Machine-learning estimates, not calculations

ML-HSE predicts that the Ge_Si-H_i associate in 4H-SiC in P63mc has a binding energy (positive if they attract) (Ge_Si(0) + H_i(+1) → Ge_Si–H_i(+1)) of 0.14 eV.

estimated HSE predicts that the Mn_Hf-H_i associate in baddeleyite-type HfO2 has a binding energy (positive if they attract) (Mn_Hf(-1) + H_i(+1) → Mn_Hf–H_i(0)) of 0.72 eV.